Estimated by a model fitted to DFT

compound, space group, system, method, result
hafnium zirconate, Pc, "fluorine–beryllium complex (F_O–Be_Zr), chemically ordered alloy", ML-hybrid DFT (HSE06), binding energy (positive if they attract) (Be_Zr(-2) + F_O(+1) → Be_Zr–F_O(-1)) 1.02 eV
zinc-blende gallium(III) antimonide, -, carbon–beryllium complex (Cᵢ–Beᵢ), ML-hybrid DFT (HSE06), binding energy (positive if they attract) (Fermi level at the valence band's top) 0.76 eV
InGaZnO4, P2/m, "As on In's site next to Fe on Ga's site, an ordered alloy", surrogate hybrid DFT (HSE06), binding energy (positive if they attract) (As_In(0) + Fe_Ga(-1) → As_In–Fe_Ga(-1)) 0.14 eV
2H-MoS2, P63/mmc, Ca on Mo's site next to Ti on Mo's site, ML-estimated hybrid DFT (HSE06), binding energy (positive if they attract) (between neutral defects) 0.86 eV
B1 magnesium monoxide, -, chlorine–aluminum complex (Cl_O–Al_Mg), ML-predicted hybrid DFT (HSE06), binding energy (positive if they attract) (between neutral defects) 0.34 eV
4H-carborundum, P6₃mc, antimony–sulfur complex (Sb_C–S_C), ML-predicted hybrid DFT (HSE06), binding energy (positive if they attract) (S_C(0) + Sb_C(+1) + e⁻ → S_C–Sb_C(0)) 0.07 eV
sinoite (disilicon dinitride oxide), -, vacancy–niobium complex (V_Si–Nb_Si), estimated hybrid DFT (HSE06), binding energy (positive if they attract) (Nb_Si(-1) + v_Si(-3) → Nb_Si–v_Si(-4)) 0.85 eV
α-quartz SiO2, P3221, Ba on Si's site next to Sc on Si's site, surrogate hybrid DFT (HSE06), binding energy (positive if they attract) (Ba_Si(+1) + Sc_Si(0) → Ba_Si–Sc_Si(+1)) 1.96 eV
diamond-cubic Ge, Fd-3m, Si on Ge's site next to interstitial Cr, ML-predicted hybrid DFT (HSE06), binding energy (positive if they attract) (Si_Ge(0) + Cr_i(+2) → Si_Ge–Cr_i(+2)) 0.02 eV
zinc-blende InP, F-43m, La on In's site next to Si on In's site, ML-estimated hybrid DFT (HSE06), binding energy (positive if they attract) (La_In(0) + Si_In(+1) → La_In–Si_In(+1)) 0.15 eV
bixbyite diindium trioxide, Ia3̄, gallium–calcium complex (Ga_In–Ca_In), estimated hybrid DFT (HSE06), binding energy (positive if they attract) (between neutral defects) 0.36 eV
rutile (titanium(IV) oxide), -, yttrium–carbon complex (Y_Ti–C_O), estimated hybrid DFT (HSE06), binding energy (positive if they attract) (C_O(+1) + Y_Ti(-1) → C_O–Y_Ti(0)) 0.15 eV
monoclinic hafnium(IV) oxide, -, nitrogen–indium complex (Nᵢ–In_Hf), ML-estimated hybrid DFT (HSE06), binding energy (positive if they attract) (In_Hf(0) + N_i(+3) → In_Hf–N_i(+3)) 0.9 eV
m-zirconium(IV) oxide, -, chlorine–hafnium complex (Clᵢ–Hf_Zr), ML-hybrid DFT (HSE06), binding energy (positive if they attract) (Hf_Zr(0) + Cl_i(+2) → Hf_Zr–Cl_i(+2)) 0.05 eV
diamond cubic elemental silicon, -, oxygen–sodium complex (Oᵢ–Naᵢ), ML-predicted hybrid DFT (HSE06), binding energy (positive if they attract) (Fermi level at mid-gap) 0.35 eV
theta-aluminum(III) oxide, -, manganese–hydrogen complex (Mnᵢ–Hᵢ), estimated hybrid DFT (HSE06), binding energy (positive if they attract) (H_i(+1) + Mn_i(+3) → H_i–Mn_i(+4)) -1.34 eV